{"formula": "PbHf0.25Sn0.75O3/KTa0.25Nb0.75O3 on Sr0.5Pb0.5TiO3(001)", "xc": "an ML model of a dielectric-dependent hybrid+SOC", "remark": "this method failed a lab check", "band offset CBM(KTa0.25Nb0.75O3) − CBM(PbHf0.25Sn0.75O3) [eV]": -0.98}
{"formula": "interface of BaTiO3 with SrxPb1−xHfO3 (x = 0.5), strained to PrScO3 (001)", "xc": "an ML model of a dielectric-dependent hybrid+SOC", "remark": "this method failed a lab check", "band offset CBM(Sr0.5Pb0.5HfO3) − CBM(BaTiO3) [eV]": 1.43}
{"formula": "interface of β-(AlxGa1−x)2O3 (x = 0.375) with β-Al0.75In0.5Ga0.75O3, strained to β-Ga2O3 (001)", "xc": "an ML model of a dielectric-dependent hybrid+SOC", "remark": "this method failed a lab check", "band offset CBM(β-Al0.75In0.5Ga0.75O3) − CBM(β-Al0.75Ga1.25O3) [eV]": -0.57}
{"formula": "interface of PbTiO3 with BaSnO3, strained to SrTiO3 (001)", "xc": "an ML model of a dielectric-dependent hybrid+SOC", "remark": "this method failed a lab check", "band offset CBM(BaSnO3) − CBM(PbTiO3) [eV]": -0.38}
{"formula": "interface of β-(AlxGa1−x)2O3 (x = 0.625) with β-(InxGa1−x)2O3 (x = 0.125), strained to β-Ga2O3 (−201)", "xc": "an ML model of a dielectric-dependent hybrid+SOC", "remark": "this method failed a lab check", "band offset CBM(β-In0.25Ga1.75O3) − CBM(β-Al1.25Ga0.75O3) [eV]": -1.08}
{"formula": "K0.5Na0.5Nb0.5Sb0.5O3/PbHf0.5Ti0.5O3 on Ba0.5Sr0.5ZrO3(001)", "xc": "an ML model of a dielectric-dependent hybrid+SOC", "remark": "this method failed a lab check", "band offset CBM(PbHf0.5Ti0.5O3) − CBM(K0.5Na0.5Nb0.5Sb0.5O3) [eV]": 0.26}
{"formula": "Na0.5Ag0.5NbO3/SrTiO3 on LaAl0.75Sc0.25O3(001)", "xc": "an ML model of a dielectric-dependent hybrid+SOC", "remark": "this method failed a lab check", "band offset CBM(SrTiO3) − CBM(Na0.5Ag0.5NbO3) [eV]": 0.55}
{"formula": "interface of YScO3 with SrSnxTi1−xO3 (x = 0.5), strained to Ca0.5Pb0.5Zr0.5Ge0.5O3 (001)", "xc": "an ML model of a dielectric-dependent hybrid+SOC", "remark": "this method failed a lab check", "band offset CBM(SrSn0.5Ti0.5O3) − CBM(YScO3) [eV]": -1.78}
{"formula": "interface of β-(InxGa1−x)2O3 (x = 0.25) with β-Al1.25In0.5Ga0.25O3, strained to β-Ga2O3 (010)", "xc": "an ML model of a dielectric-dependent hybrid+SOC", "remark": "this method failed a lab check", "band offset CBM(β-Al1.25In0.5Ga0.25O3) − CBM(β-In0.5Ga1.5O3) [eV]": 0.92}
{"formula": "interface of PbHfxTi1−xO3 (x = 0.75) with PbZrxTi1−xO3 (x = 0.5), strained to KTaO3 (001)", "xc": "an ML model of a dielectric-dependent hybrid+SOC", "remark": "this method failed a lab check", "band offset CBM(PbZr0.5Ti0.5O3) − CBM(PbHf0.75Ti0.25O3) [eV]": 0.19}
{"formula": "interface of β-AlInxGa1−xO3 (x = 0.25) with β-AlInxGa1−xO3 (x = 0.5), strained to β-Al0.5Ga1.5O3 (010)", "xc": "an ML model of a dielectric-dependent hybrid+SOC", "remark": "this method failed a lab check", "band offset CBM(β-AlIn0.5Ga0.5O3) − CBM(β-AlIn0.25Ga0.75O3) [eV]": -0.64}
{"formula": "BiGaO3/PbTiO3 on Ba0.5Pb0.5Zr0.5Sn0.5O3(001)", "xc": "an ML model of a dielectric-dependent hybrid+SOC", "remark": "this method failed a lab check", "band offset CBM(PbTiO3) − CBM(BiGaO3) [eV]": -0.24}
{"formula": "interface of NaSbO3 with SrHfO3, strained to SrZr0.75Hf0.25O3 (001)", "xc": "an ML model of a dielectric-dependent hybrid+SOC", "remark": "this method failed a lab check", "band offset CBM(SrHfO3) − CBM(NaSbO3) [eV]": 3.80}
{"formula": "interface of β-Al1.25In0.5Ga0.25O3 with β-Al0.75In0.5Ga0.75O3, strained to β-AlIn0.25Ga0.75O3 (001)", "xc": "an ML model of a dielectric-dependent hybrid+SOC", "remark": "this method failed a lab check", "band offset CBM(β-Al0.75In0.5Ga0.75O3) − CBM(β-Al1.25In0.5Ga0.25O3) [eV]": -0.40}
{"formula": "BaSn0.25Ti0.75O3/BaTiO3 on KTaO3(001)", "xc": "an ML model of a dielectric-dependent hybrid+SOC", "remark": "this method failed a lab check", "band offset CBM(BaTiO3) − CBM(BaSn0.25Ti0.75O3) [eV]": -0.01}
{"formula": "LaAl0.75Sc0.25O3/LaAlO3 on SrTi0.25Ge0.75O3(001)", "xc": "an ML model of a dielectric-dependent hybrid+SOC", "remark": "this method failed a lab check", "band offset CBM(LaAlO3) − CBM(LaAl0.75Sc0.25O3) [eV]": -0.46}
{"formula": "PbZrO3/AgSbO3 on La0.5Y0.5Ga0.25Sc0.75O3(001)", "xc": "an ML model of a dielectric-dependent hybrid+SOC", "remark": "this method failed a lab check", "band offset CBM(AgSbO3) − CBM(PbZrO3) [eV]": -2.49}
{"formula": "interface of KSbO3 with BaTiO3, strained to LaAl0.5Sc0.5O3 (001)", "xc": "an ML model of a dielectric-dependent hybrid+SOC", "remark": "this method failed a lab check", "band offset CBM(BaTiO3) − CBM(KSbO3) [eV]": 2.33}
{"formula": "interface of KTaO3 with YxBi1−xScO3 (x = 0.5), strained to LaGa0.5Sc0.5O3 (001)", "xc": "an ML model of a dielectric-dependent hybrid+SOC", "remark": "this method failed a lab check", "band offset CBM(Y0.5Bi0.5ScO3) − CBM(KTaO3) [eV]": 1.39}
{"formula": "interface of β-(InxGa1−x)2O3 (x = 0.125) with β-(InxGa1−x)2O3 (x = 0.25), strained to β-Ga2O3 (010)", "xc": "an ML model of a dielectric-dependent hybrid+SOC", "remark": "this method failed a lab check", "band offset CBM(β-In0.5Ga1.5O3) − CBM(β-In0.25Ga1.75O3) [eV]": -0.27}
{"formula": "interface of β-Al1.5In0.25Ga0.25O3 with β-AlxIn1−xGaO3 (x = 0.75), strained to β-Al0.75In0.5Ga0.75O3 (−201)", "xc": "an ML model of a dielectric-dependent hybrid+SOC", "remark": "this method failed a lab check", "band offset CBM(β-Al0.75In0.25GaO3) − CBM(β-Al1.5In0.25Ga0.25O3) [eV]": -0.46}
{"formula": "interface of β-Al0.25In0.5Ga1.25O3 with β-Al1.25In0.25Ga0.5O3, strained to β-Ga2O3 (001)", "xc": "an ML model of a dielectric-dependent hybrid+SOC", "remark": "this method failed a lab check", "band offset CBM(β-Al1.25In0.25Ga0.5O3) − CBM(β-Al0.25In0.5Ga1.25O3) [eV]": 0.85}
{"formula": "interface of CaHfO3 with AgTaxNb1−xO3 (x = 0.25), strained to NaTaO3 (001)", "xc": "an ML model of a dielectric-dependent hybrid+SOC", "remark": "this method failed a lab check", "band offset CBM(AgTa0.25Nb0.75O3) − CBM(CaHfO3) [eV]": -3.25}
{"formula": "interface of La0.5Y0.5Al0.25Sc0.75O3 with LaAlxSc1−xO3 (x = 0.25), strained to SrSnO3 (001)", "xc": "an ML model of a dielectric-dependent hybrid+SOC", "remark": "this method failed a lab check", "band offset CBM(LaAl0.25Sc0.75O3) − CBM(La0.5Y0.5Al0.25Sc0.75O3) [eV]": -0.06}
{"formula": "interface of Na0.5Ag0.5Ta0.5Nb0.5O3 with PbHfxTi1−xO3 (x = 0.75), strained to SrSnO3 (001)", "xc": "an ML model of a dielectric-dependent hybrid+SOC", "remark": "this method failed a lab check", "band offset CBM(PbHf0.75Ti0.25O3) − CBM(Na0.5Ag0.5Ta0.5Nb0.5O3) [eV]": 0.61}
{"formula": "interface of CaSnO3 with BaxPb1−xHfO3 (x = 0.5), strained to KTaO3 (001)", "xc": "an ML model of a dielectric-dependent hybrid+SOC", "remark": "this method failed a lab check", "band offset CBM(Ba0.5Pb0.5HfO3) − CBM(CaSnO3) [eV]": 0.26}
{"formula": "interface of SrxPb1−xHfO3 (x = 0.5) with BaHfxSn1−xO3 (x = 0.5), strained to K0.5Na0.5Nb0.5Sb0.5O3 (001)", "xc": "an ML model of a dielectric-dependent hybrid+SOC", "remark": "this method failed a lab check", "band offset CBM(BaHf0.5Sn0.5O3) − CBM(Sr0.5Pb0.5HfO3) [eV]": 1.57}
{"formula": "interface of PbTiO3 with AgTaO3, strained to BiAl0.25Sc0.75O3 (001)", "xc": "an ML model of a dielectric-dependent hybrid+SOC", "remark": "this method failed a lab check", "band offset CBM(AgTaO3) − CBM(PbTiO3) [eV]": 0.39}
{"formula": "interface of SrxCa1−xTiO3 (x = 0.5) with BaSnO3, strained to Ba0.5Sr0.5Hf0.75Ti0.25O3 (001)", "xc": "an ML model of a dielectric-dependent hybrid+SOC", "remark": "this method failed a lab check", "band offset CBM(BaSnO3) − CBM(Sr0.5Ca0.5TiO3) [eV]": -0.88}
{"formula": "interface of LaAlxGa1−xO3 (x = 0.25) with BaxSr1−xTiO3 (x = 0.5), strained to CaZrO3 (001)", "xc": "an ML model of a dielectric-dependent hybrid+SOC", "remark": "this method failed a lab check", "band offset CBM(Ba0.5Sr0.5TiO3) − CBM(LaAl0.25Ga0.75O3) [eV]": -2.09}
{"formula": "interface of NaSbO3 with BaxPb1−xHfO3 (x = 0.5), strained to BaHf0.25Ti0.75O3 (001)", "xc": "an ML model of a dielectric-dependent hybrid+SOC", "remark": "this method failed a lab check", "band offset CBM(Ba0.5Pb0.5HfO3) − CBM(NaSbO3) [eV]": 2.53}
{"formula": "interface of LaScO3 with KTaO3, strained to YLuO3 (001)", "xc": "an ML model of a dielectric-dependent hybrid+SOC", "remark": "this method failed a lab check", "band offset CBM(KTaO3) − CBM(LaScO3) [eV]": -2.53}